Surrogate-model predictions

compound  theory  remark  work of separation [J m-2]
orthorhombic Cu2SnTe3 (010)/cubic ZrB12 (110)  ML-estimated r²SCAN+rVV10  -  1.7
tetragonal Hf2Ge (112)/cubic Ir (111)  ML-estimated r²SCAN+rVV10  -  4.85
P4/mmm MnAl(201) on R-3m NaInSe2(01-12)  ML-estimated r²SCAN+rVV10  this method failed a lab check: work of separation  1.62
Pmc21 AlGaN2(010) [wurtzite (10-10)] on P2/c ScNbO4(010)  ML-estimated r²SCAN+rVV10  -  1.74